Machine-learning estimates, not calculations

With ML-estimated r²SCAN+rVV10, we obtain for Re(0001) bonded to rock salt-type KCl(110) (remark: this method failed a lab check: a work of adhesion's change between two substrates) a work of interfacial separation per unit area of 0.45 J/m².
Calculations on 4H SiC(11-20) with an InPO4(011) overlayer with ML-estimated r²SCAN+rVV10 yield an interface separation energy of 1.43 J/m².
Calculations on Zr(0001) bonded to In2O3(0001) (corundum type) with ML-estimated r²SCAN+rVV10 (remark: this method failed a lab check: a work of adhesion's change between two substrates) yield a work of interfacial separation per unit area of 3.21 J/m².
Calculations on NbB2(10-11) with a Ta2C(0001) overlayer with ML-estimated r²SCAN+rVV10 yield an interface separation energy of 4.82 J/m².